Calculated results with some random noise added

- YOF (space group R-3m), Mg(Y) diffusing via V(Y) with charge -4, rhombohedral: approximate r2SCAN (remark: 1 of the search's elastic bands or relaxations gave no result, which could hide a lower path; The guest and the vacancy have formal charges of one sign, so they may repel, and be kept together only by the definition) kinetic barrier to long-range diffusion (within the (0 0 1) plane) 2.22 eV